Estimates for ideal, clean interfaces

P63/mmc Be(10-11) on I4/mcm Ta2Ni(110) by estimated r2SCAN+rVV10 -> work of interfacial separation 4.65 J m-2
trigonal Ta₂C(0001) grown on hexagonal Zr₅Al₃C(0001) by estimated r2SCAN+rVV10 -> work of interfacial separation 4.45 J m-2
cubic LiZn(111) grown on α-SrTa₂O₆(101) by estimated r2SCAN+rVV10 (remark: this method failed a lab check: work of separation) -> work of interfacial separation 1.38 J m-2
tetragonal MgF₂(101) grown on orthorhombic AlTaO₄(001) by estimated r2SCAN+rVV10 -> work of interfacial separation 2.18 J m-2
tetragonal ZrSiS(001) grown on C15 LuIr₂(100) by estimated r2SCAN+rVV10 -> work of interfacial separation 2.2 J m-2
cubic NiAl(110) grown on α-Ge₃N₄(101̄0) by estimated r2SCAN+rVV10 (remark: this method failed a lab check: work of separation) -> work of interfacial separation 2.35 J m-2
P-3m1 Ta2C(0001) on P21/m V2O5(001) by estimated r2SCAN+rVV10 (remark: this method failed a lab check: work of separation) -> work of interfacial separation 3.47 J m-2
L12 NbRh₃(100) grown on tetragonal YSi₂(001) by estimated r2SCAN+rVV10 -> work of interfacial separation 5.96 J m-2